Surrogate-model predictions

- Ca(001)/LaScO₃(100): ML-predicted r2SCAN+rVV10 (remark: this method failed a lab check: a work of adhesion's change between two substrates) work of separation 1.06 J/m²
- Pd₂Si(0001)/Ge₂Sb₂Te₅(0001) interface: ML-predicted r2SCAN+rVV10 (remark: this method failed a lab check: work of separation) work of separation 1.04 J/m²
- PaIr₃(100)/cubic BN(100) interface: ML-predicted r2SCAN+rVV10 (remark: this method failed a lab check: work of separation) work of separation 3.3 J/m²
- Cu(001)/B-terminated YB₂(0001): ML-predicted r2SCAN+rVV10 (remark: this method has passed no lab check, and failed one on pairs that react) work of separation 4.48 J/m²
- Pt₃Ge₂(100)/MgBr₂(0001) interface: ML-predicted r2SCAN+rVV10 (remark: this method failed a lab check: work of separation) work of separation 0.37 J/m²
- Cu₂CdGeSe₄(001)/FeP₂(101) interface: ML-predicted r2SCAN+rVV10 work of separation 1.05 J/m²
- SrMg₂Bi₂(0001)/Sr₃P₂O₈(0001) interface: ML-predicted r2SCAN+rVV10 work of separation 0.71 J/m²
- Cmce FeSi2(110) on Pna21 ZnCl2(100): ML-predicted r2SCAN+rVV10 work of separation 0.91 J/m²
- F-43m InSb(100) on Pnnm RuSb2(101): ML-predicted r2SCAN+rVV10 work of separation 1.45 J/m²
- Cr₃C₂(001)/ZrPtGe(100) interface: ML-predicted r2SCAN+rVV10 work of separation 4.14 J/m²
- Hf(0001)/RuB₂(110): ML-predicted r2SCAN+rVV10 (remark: this method has passed no lab check, and failed one on pairs that react) work of separation 5.38 J/m²
- TiAl(110)/LiI(100) interface: ML-predicted r2SCAN+rVV10 (remark: this method failed a lab check: work of separation) work of separation 0.39 J/m²
- Fe₃O₄(100)/ZrSi₂(010) interface: ML-predicted r2SCAN+rVV10 work of separation 2.5 J/m²
- Cmcm Pd3S(001) on P6/mmm NbB2(10-11): ML-predicted r2SCAN+rVV10 work of separation 2.96 J/m²
- Pm-3m ThRh3(100) on I4/mmm Ba3In2O6(001): ML-predicted r2SCAN+rVV10 (remark: this method failed a lab check: work of separation) work of separation 2.03 J/m²
- Ir(111)/W₅Si₃(110) interface: ML-predicted r2SCAN+rVV10 work of separation 5.81 J/m²
- SrMg(110)/NdOBr(001) interface: ML-predicted r2SCAN+rVV10 (remark: this method failed a lab check: work of separation) work of separation 0.36 J/m²
- P4/mbm Mo3B2(201) on F-43m InP(110): ML-predicted r2SCAN+rVV10 (remark: this method failed a lab check: work of separation) work of separation 2.34 J/m²
- Al(100)/Zr₃Te(100) interface: ML-predicted r2SCAN+rVV10 work of separation 2.66 J/m²
- Fm-3m Au(100) on Pm-3m Sr3SnO(110): ML-predicted r2SCAN+rVV10 work of separation 1.8 J/m²
- NdPt₂(111)/WC(101̄0) interface: ML-predicted r2SCAN+rVV10 work of separation 3.72 J/m²
- Pnnm NiSb2(101) on Fd-3m Si(110): ML-predicted r2SCAN+rVV10 (remark: this method failed a lab check: work of separation) work of separation 1.8 J/m²
- V(110)/LaLuO₃(001) interface: ML-predicted r2SCAN+rVV10 (remark: this method failed a lab check: work of separation) work of separation 2.58 J/m²
- NdMg₂(111)/SnTe(100) interface: ML-predicted r2SCAN+rVV10 (remark: this method failed a lab check: work of separation) work of separation 1.76 J/m²
- Pd₅B₂(100)/BaSb₂O₆(101̄1) interface: ML-predicted r2SCAN+rVV10 (remark: this method failed a lab check: work of separation) work of separation 1.2 J/m²
- Y₃Ge₅(001)/Cs₂O(101̄4) interface: ML-predicted r2SCAN+rVV10 (remark: this method failed a lab check: work of separation) work of separation 0.86 J/m²
- InP(110)/BaSnF₆(011̄2) interface: ML-predicted r2SCAN+rVV10 work of separation 0.4 J/m²
- TiAl(001)/ScN(100) interface: ML-predicted r2SCAN+rVV10 (remark: this method failed a lab check: work of separation) work of separation 2.55 J/m²
- NiSb(101̄1)/Cr₅B₃(112) interface: ML-predicted r2SCAN+rVV10 work of separation 3.71 J/m²
- P6/mmm BaAg5(0001) on F-43m CuI(110): ML-predicted r2SCAN+rVV10 (remark: this method failed a lab check: work of separation) work of separation 0.95 J/m²
- I4/mcm Zr2Ni(101) on P63/mmc Tb(10-11): ML-predicted r2SCAN+rVV10 work of separation 2.7 J/m²
- Fd-3m NdMg2(111) on I4/m CsAgO(101): ML-predicted r2SCAN+rVV10 (remark: this method failed a lab check: work of separation) work of separation 1.2 J/m²